Surrogate-model predictions

With ML-predicted HSE06 hybrid DFT, we obtain for vanadium in an interstitial position adjacent to substitutional La on the W site in 2H-WS2 in P6_3/mmc (remark: shallow levels aren't counted) an E(0/+1) - E_VBM of 0.34 eV.
With ML-HSE06, we obtain for Sn on the Cd sublattice and O at a site normally held by Te on neighbouring sites in zinc-blende CdTe in F-43m (remark: shallow levels aren't counted) a E_C − ε(+2/0) of 0.78 eV.
Calculations on a nearest-neighbor pair of chlorine on the arsenic site and a boron atom occupying a gallium site in zinc-blende GaAs with ML-HSE06 yield a pair binding energy (B_Ga(0) + Cl_As(0) → B_Ga–Cl_As(0)) of 0.32 eV.
Calculations on C on the Ga site paired with a Ga vacancy with charge -2 in β-Ga2O3 with ML-predicted r2SCAN yield an energy barrier for diffusion (excluding formation) of 3.2 eV.
With ML-HSE06, we obtain for a nickel atom at an interstitial site beside barium in place of one zirconium atom in monoclinic ZrO2 in P21/c (remark: shallow levels aren't counted) a position of the +3/+2 level above the VBM of 0.74 eV.
With estimated HSE06, we obtain for an iron atom at an interstitial site beside a zinc atom occupying a titanium site in rutile TiO2 a complex binding energy for total charge -2 of 0.26 eV.
With ML-HSE06, we obtain for P on B's site next to Y on B's site in bulk hexagonal BN (remark: shallow levels aren't counted) a (+1/0) level measured from the valence band maximum of 3.04 eV.
With ML-predicted HSE06, we obtain for Li on Al's site next to Mn on Al's site in wurtzite AlN in P63mc (remark: shallow levels aren't counted) a (0/-1) level measured from the valence band maximum of 1.74 eV.
Calculations on the Cl-on-P substitution as a nearest neighbour of a single Na interstitial in zinc-blende InP with ML-estimated HSE06 (remark: shallow levels aren't counted) yield a transition level for +3/+1 relative to the VBM of 0.75 eV.
With estimated HSE06, we obtain for the P_C-Co_i pair in 4H-SiC in P63mc (remark: shallow levels aren't counted) a (+1/0) level measured from the valence band maximum of 2.48 eV.
Calculations on the Al_Zr-W_Hf complex in Hf0.5Zr0.5O2 in hafnia's polar orthorhombic form, with Hf and Zr in alternate (001) planes with ML-HSE06 yield an energy gain upon Al_Zr(-1) + W_Hf(-3) → Al_Zr–W_Hf(-4) of -0.18 eV.
With surrogate HSE06, we obtain for a Co interstitial paired with a Na atom at an interstitial site in silicon a fixed-charge binding energy (q = 0) of 0.23 eV.
Calculations on Se(As) diffusing via V(As) with charge -2 in InGaAs2 (ordered zinc-blende) with ML-r2SCAN yield a kinetic barrier to long-range diffusion of 2.74 eV.
With estimated r2SCAN, we obtain for interstitially diffusing O in charge state 0 in AlAs (zinc-blende) an energy barrier for diffusion (excluding formation) of 2.21 eV.
Calculations on the Fe_Hf-Si_Hf pair in monoclinic HfO2 in P21/c with ML-HSE06 yield an equilibrium binding energy at the host's own trapped hole's level of 0.17 eV.
Calculations on a complex of an iodine atom occupying an oxygen site and zirconium at a silicon site in α-quartz SiO2 with ML-predicted HSE06 yield a pair binding energy (I_O(0) + Zr_Si(0) → I_O–Zr_Si(0)) of 0.96 eV.
With ML-estimated HSE06, we obtain for the C-on-Si substitution and an extra Fe atom between lattice sites side by side in β-Si3N4 (remark: shallow levels aren't counted) a -3/-4 level, VBM-referenced of 5.73 eV.
With ML-estimated HSE06, we obtain for a single H interstitial directly beside the Li_i defect in alpha-BeO (remark: shallow levels aren't counted) a transition level above valence band (+2/0) of 4.5 eV.
Calculations on the Mn_Ga-Ta_Ga complex in wurtzite GaN in P63mc with ML-predicted HSE06 (remark: shallow levels aren't counted) yield a +1/0 level, VBM-referenced of 2.84 eV.
With ML-HSE06, we obtain for a vacancy on the C sublattice in the first coordination shell of Cd at a site normally held by C in C in Fd-3m (remark: shallow levels aren't counted) a -3/-4 level, VBM-referenced of 5.06 eV.
Calculations on a nearest-neighbor pair of substitutional Si on the In sublattice and Be on the Ga site in InGaZnO4 in P2/m (an ordered alloy) with ML-HSE06 (remark: shallow levels aren't counted) yield a +1/0 thermodynamic level below the CBM of 2.35 eV.
With ML-estimated HSE06, we obtain for a complex of C substituting for Mg and Te at a site normally held by O at nearest-neighbour separation in rock-salt MgO a reaction energy gain for C_Mg(+2) + Te_O(+2) → C_Mg–Te_O(+4) of 1.09 eV.
With ML-HSE06, we obtain for Ru migration by the interstitial mechanism in Ge in Fd-3m (diamond-cubic, charge +2) a migration barrier of 0.94 eV.
Calculations on Y substituting for Al next to the S_O substitutional defect in α-Al2O3 in R-3c with estimated HSE06 (remark: shallow levels aren't counted) yield a transition level below conduction band (+1/0) of 6.12 eV.